These calculated values have been blurred a little, so none is exact

α-GaN, pair made of B at the Ga position and a Ga vacancy defect | approximate DFT-HSE06 (remark: B_Ga–v_Ga can rearrange into a lower defect) | E_CBM - E(0/-) 1.49 eV
α-Al₂O₃, pair made of F at the O position and La at the Al position | approximate DFT-HSE06 | binding energy (neutral pair from neutral constituents, energy cost of separating the pair) 1.21 eV
4H-SiC, pair made of Cl at the C position and an O interstitial defect | approximate DFT-HSE06 | binding energy ((Cl_C–Oᵢ)• from Cl_C• + Oᵢ×, energy cost of separating the pair) 3.28 eV
B4 ZnO, pair made of N at the O position and S at the O position | approximate DFT-HSE06 (remark: N_O–S_O(+4) may not be converged; N_O–S_O can rearrange into a lower defect) | E(4+/3+) - E_VBM 0.47 eV
HfO2 (space group P21/c), Al migration by the interstitial mechanism, monoclinic, charge +3 | approximate DFT-HSE06 | E_mig within the (1 0 0) plane 1.93 eV
A-La₂O₃, pair made of Ge at the La position and Zr at the La position | approximate DFT-HSE06 (remark: Ge_La–Zr_La(0) has rearranged away from the named sites; the host may rearrange around Ge_La–Zr_La(0); a level of Zr_La(0) may be missing) | binding energy (neutral pair from neutral constituents, energy cost of separating the pair) 2.13 eV
zinc-blende GaAs (space group F-43m), C on As's site next to Ga on As's site | approximate DFT-HSE06 | binding energy (Fermi energy at mid-gap, energy cost of separating the pair) -0.28 eV
monoclinic ZrO₂ (space group P2₁/c), pair made of Al at the Zr position and Mg at the Zr position | approximate DFT-HSE06 | binding energy (Fermi energy at the conduction band edge, energy cost of separating the pair) -0.25 eV
zinc-blende InP (space group F4̄3m), pair made of C at the P position and Cd at the In position | approximate DFT-HSE06 (remark: C_P–Cd_In can rearrange into a lower defect) | E(-/2-) - E_VBM 0.35 eV
wurtzite AlN (space group P63mc), Sc on Al's site next to interstitial N | approximate DFT-HSE06 | binding energy ((Sc_Al–Nᵢ)′′′ from Sc_Al× + Nᵢ′′′, energy cost of separating the pair) 1.13 eV
beta-Ga2O3 (space group C2/m), N on O's site next to Zn on Ga's site | approximate DFT-HSE06 (remark: the host may rearrange around N_O–Zn_Ga(+4)) | binding energy ((N_O–Zn_Ga)•••• from N_O•••• + Zn_Ga×, energy cost of separating the pair) 1.57 eV
low quartz (SiO₂), pair made of Sn at the Si position and an O self-interstitial | approximate DFT-HSE06 | binding energy (Fermi energy at the valence band edge, energy cost of separating the pair) 1.27 eV
ordered Hf₀.₅Zr₀.₅O₂ (space group Pc), pair made of Mg at the Hf position and Sr at the Hf position, an ordered alloy | approximate DFT-HSE06 (remark: the host may rearrange around Mg_Hf(0)) | binding energy ((Mg_Hf–Sr_Hf)× from Mg_Hf× + Sr_Hf×, energy cost of separating the pair) 1.5 eV
beta-Si₃N₄, pair made of B at the Si position and Hf at the Si position | approximate DFT-HSE06 | binding energy (neutral pair from neutral constituents, energy cost of separating the pair) 0.37 eV
diamond-cubic Ge (space group Fd3̄m), divacancy | approximate DFT-HSE06 | E_CBM - E(2-/3-) 0.72 eV
cubic Y₂O₃ (space group Ia3̄), pair made of Zr at the Y position and an O vacancy defect | approximate DFT-HSE06 (remark: at or just beyond a band edge in HSE06) | E(2-/3-) - E_VBM 6.32 eV
zircon-type ZrSiO₄, Co hopping between interstitial positions, singly positive, unpaired electrons: 2 | approximate DFT-r2SCAN (remark: By the program's test, r2SCAN's top is a crossing of two electronic states, and not a smooth saddle) | E_m along [0 0 1] 0.45 eV